{"formula": "LaScRuV6", "sg": "Pbam", "xc": "ML-r2SCAN meta-GGA", "enthalpy of formation [eV atom⁻¹]": 0.01}
{"formula": "VNiAlC", "sg": "P-6c2", "xc": "ML-r2SCAN meta-GGA", "enthalpy of formation [eV atom⁻¹]": -0.37}
{"formula": "Zn₂AlPN₄", "sg": "P321, no. 150", "xc": "ML-r2SCAN meta-GGA", "enthalpy of formation [eV atom⁻¹]": -0.79}
{"formula": "CaPoO₃", "sg": "Pnma, no. 62", "xc": "ML-r2SCAN meta-GGA", "enthalpy of formation [eV atom⁻¹]": -1.98}
{"formula": "Th₃OsIrGa₂ intermetallic", "sg": "Imm2, no. 44", "xc": "ML-r2SCAN+rVV10", "enthalpy of formation [eV atom⁻¹]": -0.68}
{"formula": "La₃Ge₆SbTe₁₂", "sg": "C2/m, no. 12", "xc": "ML-r2SCAN+rVV10", "enthalpy of formation [eV atom⁻¹]": -0.62}
{"formula": "Zr₁₂Mn₂Al₇Co₁₁Ni₃", "sg": "C2/m, no. 12", "xc": "ML-r2SCAN meta-GGA", "enthalpy of formation [eV atom⁻¹]": -0.43}
{"formula": "Ce₄OsCl₃O₂", "sg": "C2/m, no. 12", "xc": "ML-r2SCAN+U", "enthalpy of formation [eV atom⁻¹]": -2.56}
{"formula": "Cs₃CrS₄ (cesium chromium sulfide)", "sg": "R3m, no. 160", "xc": "ML-r2SCAN meta-GGA", "enthalpy of formation [eV atom⁻¹]": -1.16}
{"formula": "Zr₆FeB₂ (zirconium iron boride)", "sg": "P6̄2m, no. 189", "xc": "ML-r2SCAN+rVV10", "enthalpy of formation [eV atom⁻¹]": -0.26}
{"formula": "Al₇Sn intermetallic", "sg": "Fm3̄m, no. 225", "xc": "ML-r2SCAN meta-GGA", "enthalpy of formation [eV atom⁻¹]": 0.13}
{"formula": "RaAc₁₁Bi₄Se₈ (radium actinium bismuth selenide)", "sg": "P3̄m1, no. 164", "xc": "ML-r2SCAN+rVV10", "enthalpy of formation [eV atom⁻¹]": -1.87}
{"formula": "Ca₂Nb₂AlZn₂Ga", "sg": "R3m, no. 160", "xc": "ML-r2SCAN meta-GGA", "enthalpy of formation [eV atom⁻¹]": -0.21}
{"formula": "C₁₂H₁₄N₄O₄Be", "sg": "C2/c, no. 15", "xc": "ML-r2SCAN+rVV10", "enthalpy of formation [eV atom⁻¹]": -0.37}
{"formula": "Zr₆Tc₃O₁₃Si₇", "sg": "R3m, no. 160", "xc": "ML-r2SCAN meta-GGA", "enthalpy of formation [eV atom⁻¹]": -2.44}
{"formula": "Ti₂Ga₂NiIr intermetallic", "sg": "R3, no. 146", "xc": "ML-r2SCAN meta-GGA", "enthalpy of formation [eV atom⁻¹]": -0.67}
{"formula": "Cs₄CaI₆ (cesium calcium iodide)", "sg": "R3̄c, no. 167", "xc": "ML-r2SCAN meta-GGA", "enthalpy of formation [eV atom⁻¹]": -1.81}
{"formula": "YBiOS₂", "sg": "P4/nmm, no. 129", "xc": "ML-r2SCAN+D4", "enthalpy of formation [eV atom⁻¹]": -1.95}
{"formula": "Al₁₅GaSi₃P₅", "sg": "P6̄2m, no. 189", "xc": "ML-r2SCAN meta-GGA", "enthalpy of formation [eV atom⁻¹]": -0.14}
{"formula": "Sc₂CrB₆ (scandium chromium boride)", "sg": "Pbam, no. 55", "xc": "ML-r2SCAN meta-GGA", "enthalpy of formation [eV atom⁻¹]": -0.78}
{"formula": "Sb6ScTe2", "sg": "P-62m", "xc": "ML-r2SCAN+rVV10", "enthalpy of formation [eV atom⁻¹]": -0.23}
{"formula": "PtO(SeO₄)", "sg": "I4̄, no. 82", "xc": "ML-r2SCAN+rVV10", "enthalpy of formation [eV atom⁻¹]": -0.50}
{"formula": "La₆GaSi₂ (lanthanum gallium silicide)", "sg": "Immm, no. 71", "xc": "ML-r2SCAN+rVV10", "enthalpy of formation [eV atom⁻¹]": -0.54}
{"formula": "Be15MoO16", "sg": "Cm", "xc": "ML-r2SCAN meta-GGA", "enthalpy of formation [eV atom⁻¹]": -2.75}